Machine-learning estimates, not calculations

wurtzite GaN (P63mc), Mn on Ga's site next to Y on Ga's site
functional: ML-predicted HSE06
complex binding energy (positive if bound) for Mn_Ga^0 + Y_Ga^0 -> (Mn_Ga–Y_Ga)^0: 0.24 eV

3C-SiC (F-43m), P on Si's site next to a vacancy of Si
functional: surrogate HSE06
complex binding energy (positive if bound) for P_Si^+1 + V_Si^-1 + e⁻ -> (P_Si–V_Si)^-1: 0.99 eV

alpha-quartz SiO2, (Li_i–Sc_Si) defect complex
functional: ML-predicted HSE06
complex binding energy (positive if bound) for Fermi level in the middle of the gap: 1.39 eV

diamond-cubic Ge (Fd-3m, no. 227), (N_i–Zn_Ge) defect complex
functional: ML-estimated HSE06
complex binding energy (positive if bound) for Zn_Ge^-2 + N_i^+1 -> (Zn_Ge–N_i)^-1: 1.08 eV

monoclinic HfO2 (P21/c, no. 14), (V_Hf–In_Hf) defect complex
functional: ML-estimated HSE06
complex binding energy (positive if bound) for In_Hf^-1 + V_Hf^-4 -> (In_Hf–V_Hf)^-5: -0.66 eV

InGaZnO4 (P2/m), As on O's site next to Mg on Zn's site, an ordered alloy
functional: ML-HSE06
complex binding energy (positive if bound) for As_O^+1 + Mg_Zn^0 -> (As_O–Mg_Zn)^+1: -0.07 eV

alpha-Al2O3, (Cu_i–C_O) defect complex
functional: surrogate HSE06
complex binding energy (positive if bound) for C_O^+3 + Cu_i^+2 -> (C_O–Cu_i)^+5: -1.44 eV

monoclinic ZrO2 (P21/c), Ba on Zr's site next to Ga on Zr's site
functional: estimated HSE06
complex binding energy (positive if bound) for Ba_Zr^0 + Ga_Zr^0 -> (Ba_Zr–Ga_Zr)^0: 1.72 eV

diamond cubic Si, (Cl_i–Zn_Si) defect complex
functional: ML-predicted HSE06
complex binding energy (positive if bound) for Zn_Si^0 + Cl_i^+1 -> (Zn_Si–Cl_i)^+1: 1.24 eV

monoclinic Ga2O3, (Mg_Ga–Ba_Ga) defect complex
functional: ML-predicted HSE06
complex binding energy (positive if bound) for Fermi level in the middle of the gap: -0.31 eV

zinc-blende GaP (F-43m), B on Ga's site next to interstitial Na
functional: ML-predicted HSE06
complex binding energy (positive if bound) for Fermi level in the middle of the gap: -0.02 eV

2H-MoS2 (P63/mmc), Ti on Mo's site next to Zr on Mo's site
functional: ML-estimated HSE06
complex binding energy (positive if bound) for Ti_Mo^-1 + Zr_Mo^-2 -> (Ti_Mo–Zr_Mo)^-3: -0.74 eV

zinc-blende GaAs (F-43m, no. 216), (Mo_Ga–B_Ga) defect complex
functional: ML-predicted HSE06
complex binding energy (positive if bound) for B_Ga^0 + Mo_Ga^+1 -> (B_Ga–Mo_Ga)^+1: 0.05 eV

2H-AlN, (Mo_Al–Hf_Al) defect complex
functional: estimated HSE06
complex binding energy (positive if bound) for Hf_Al^-1 + Mo_Al^-1 -> (Hf_Al–Mo_Al)^-2: 1.41 eV

monoclinic hafnium zirconium oxide (HfZrO4) (Pc, no. 7), (V_Zr–Sc_Hf) defect complex, an ordered alloy
functional: estimated HSE06
complex binding energy (positive if bound) for Sc_Hf^-1 + V_Zr^-4 -> (Sc_Hf–V_Zr)^-5: -0.48 eV